Read every value below as a machine-learned estimate of what the stated method would give, not as a calculation or measurement. Some random noise has been added.

For one molybdenum atom in an interstitial position attached to the N2V complex in diamond cubic Si (Fd-3m), the capture energy (drop in energy on adding one neutral interstitial to the neutral cluster) expected from estimated hybrid DFT (HSE06) is 1.7 eV.
For the binding energy (neutral defects, isolated defects minus complex) for N on O's site next to Sc on La's site in hexagonal La2O3 (P-3m1), the estimated hybrid DFT (HSE06) value is 0.2 eV.
The table lists the estimated DFT (r2SCAN) relaxed work of separation for an overlayer of In (101) on Al-ended Ta2AlC (0001) (211 MAX structure) with hydrogen at 0.60 monolayer coverage at the buried interface (remark: not checked against measurements) as 0.8 J/m2.
For the bulk-to-interface segregation energy of interstitial sodium sitting between the Zr2Si film and the SiGe (110) surface (remark: an idealized interface), estimated DFT (r2SCAN) yields -0.9 eV.
The bulk-to-interface transfer energy (dopant energy at the best interface site minus that in the semiconductor) that estimated DFT (r2SCAN) assigns to lithium at an interstitial site sitting between the Pt film and the Si (001) surface (remark: an idealized interface) is -1.2 eV.
In estimated hybrid DFT (HSE06), the interstitial-to-cluster binding energy associated with the defect in diamond cubic Si (Fd-3m) made by adding hafnium at an interstitial site to the vacancy-centred ZnV cluster (remark: all defects neutral) is 2.89 eV.
For a scandium–aluminum defect pair (Sc_Ga–Al_i) in beta-gallia (C2/m), estimated hybrid DFT (HSE06) gives the association energy (positive = bound) for neutral pair from neutral constituents as 0.8 eV.
For a system consisting of the Y-F pair (Y_Si–F_i) in zincblende Si0.5Ge0.5 (F-43m, ordered alloy), the estimated hybrid DFT (HSE06) binding energy of the complex for neutral pair from neutral constituents (positive = bound) is 1.9 eV.
For the work of adhesion (energy per area to part the interface into relaxed surfaces, leaving the impurity where the energy is lower) of a film of CuAu (101) on TaB (111) (CrB structure) with 7.4 fluorine atoms per square nanometre at the interface (remark: not checked against measurements), estimated DFT (r2SCAN) yields 0.49 J/m2.
The predicted binding energy of the complex (positive = bound) for neutral pair from neutral constituents for the Fe_i-Pd_Ge associate in germanium, using estimated hybrid DFT (HSE06), is 1.8 eV.
Going by estimated DFT (r2SCAN), the segregation energy (dopant energy at the best interface site minus that inside the semiconductor) for one nitrogen atom in an interstitial position at the interface of SiGe (001) with an overlayer of alpha-FeSi2 (remark: an idealized interface) should be about -1.5 eV.
For the interfacial work of separation (both surfaces relaxed, impurity retained by the one that binds it more strongly) for Pt3Sn (111) deposited over 1.0e15 chromium atoms per square centimetre on Pd-ended PdCoO2 (0001) (delafossite structure) (remark: this method has passed no lab check, and failed one on pairs that react), the estimated r²SCAN+rVV10 value is about 4.21 J/m2.
Q: What is the estimated hybrid DFT (HSE06) binding energy (positive if they attract) (between neutral defects) for Pd on Ge's site next to Zr on Ge's site in zinc-blende SiGe (F-43m, an ordered alloy)? A: 0.99 eV.
The value we adopt for the estimated r²SCAN+rVV10 relaxed film-substrate work of separation of the Ni (111)-on-WO3 (010) (monoclinic tungsten trioxide structure) interface carrying 7.2e14 atoms/cm² of nitrogen (remark: this method failed a lab check: a work of adhesion's change between two substrates) is about 0.4 J/m2.
Modelling Ti-ended TiB2 (0001) (aluminium diboride structure) coated with Cu (001), with 7.6 nitrogen atoms per square nanometre at the boundary (remark: not checked against measurements) with estimated DFT (r2SCAN), one finds that the film-substrate work of separation (including relaxation, with the impurity remaining on the surface where it is more stable) is about 2.3 J/m2.
We report the estimated hybrid DFT (HSE06) complex binding energy (> 0 is attractive) for neutral defects for Bi replacing O neighboring C replacing O in wurtzite BeO (P6_3mc, No. 186) as 4.66 eV.
The binding energy (positive if they attract) (between neutral defects) that estimated hybrid DFT (HSE06) assigns to P on O's site next to interstitial Ag in alpha-SnO (P4/nmm) is about 1.1 eV.
At the estimated DFT (r2SCAN) level, the relaxed work of adhesion for Au (001) on RuSi (110) (caesium chloride structure) with 2/3 ML of sulfur where the two meet (remark: not checked against measurements) is about 0.53 J/m2.
